Output of a DFT surrogate for possibly hypothetical materials (not first-principles results).

Fe<sub>4</sub>CoPt<sub>3</sub> intermetallic (No. 139), (101) slab by ML-RPBE → adsorption energy of N by RPBE -0.07 eV
Be8Al8VSi7N24 (P1) by ML-HSE06 → predicted band gap 2.69 eV
amorphous Ge<sub>7</sub>Sb<sub>42</sub>Te<sub>27</sub>S<sub>24</sub> by ML-r2SCAN with HSE06's shift (remark: a learned potential made the glass; this method failed a lab check) → predicted Tauc gap 0.77 eV
NaYV<sub>4</sub>O<sub>12</sub> (sodium yttrium vanadium oxide) (No. 14) by ML-r2SCAN → mean electron effective mass 8.3 m_e
Ag2CdSiO2Te2 (C2), Ag vacancy, in the growth that favours it most by ML-r2SCAN with HSE06 band edges (remark: further charges may be stable) → formation energy with Fermi level in mid gap 0.13 eV
amorphous Sn54As30Ga16 oxide by ML-r2SCAN+rVV10 (remark: a learned potential made the glass) → density 5.68 g/cm³
Sr<sub>4</sub>TiCuNi<sub>6</sub> intermetallic (No. 47) by ML-r2SCAN → shear modulus 27.7 GPa
Hg<sub>4</sub>BeSe<sub>5</sub> (mercury beryllium selenide) (No. 82), Li at the Hg position (LiHg) by ML-r2SCAN+rVV10 with HSE06 band edges (remark: further charges may be stable) → transition level above valence band (0/-1) 0.01 eV